Machine-learning estimates, not calculations

Compound	Method	Remark	Result
P-3m1 Nd2O2Se(01-11) on R-3 CaSnO3(01-12)	ML-r²SCAN+rVV10	-	work per unit area to separate the interface into two free surfaces 1.28 J/m2
KMnF3(100) (Pm-3m)/SnSe(010) (Cmcm) junction	ML-r²SCAN+rVV10	-	work per unit area to separate the interface into two free surfaces 0.67 J/m2
RhTe(10-10) (P63/mmc)/Ca3SnO(100) (Pm-3m) junction	ML-r²SCAN+rVV10	this method failed a lab check: work of separation	work per unit area to separate the interface into two free surfaces 1.06 J/m2
Rh(001) in contact with B-terminated AlB2(0001)	ML-r²SCAN+rVV10	this method has passed no lab check, and failed one on pairs that react	reversible work per unit area to separate the interface into two free surfaces 4.61 J/m2
TiB(210) (Pnma)/RbNdSe2(10-14) (R-3m) junction	ML-r²SCAN+rVV10	this method failed a lab check: work of separation	work per unit area to separate the interface into two free surfaces 1.24 J/m2
NbB2(0001) (P6/mmm)/SiO2(101) (P41212) junction	ML-r²SCAN+rVV10	this method failed a lab check: work of separation	work per unit area to separate the interface into two free surfaces 2.64 J/m2
Ir2Si(010) (Pnma)/NdAlO3(11-20) (R-3c) junction	ML-r²SCAN+rVV10	this method failed a lab check: work of separation	work per unit area to separate the interface into two free surfaces 1.62 J/m2
Ni2Ge(001) (Pnma)/GaN(11-20) (P63mc) junction	ML-r²SCAN+rVV10	this method failed a lab check: work of separation	work per unit area to separate the interface into two free surfaces 2.14 J/m2
Pm-3n Nb3Au(100) on Fd-3m C(100)	ML-r²SCAN+rVV10	this method failed a lab check: work of separation	work per unit area to separate the interface into two free surfaces 5.21 J/m2
La(100) (Fm-3m)/YGa2(0001) (P6/mmm) junction	ML-r²SCAN+rVV10	-	work per unit area to separate the interface into two free surfaces 2.89 J/m2
FeNi3(110) (Pm-3m)/W(100) (Pm-3n) junction	ML-r²SCAN+rVV10	-	work per unit area to separate the interface into two free surfaces 5.38 J/m2
Cu6Sn5(100) (C2/c)/CoGe(100) (C2/m) junction	ML-r²SCAN+rVV10	-	work per unit area to separate the interface into two free surfaces 2.22 J/m2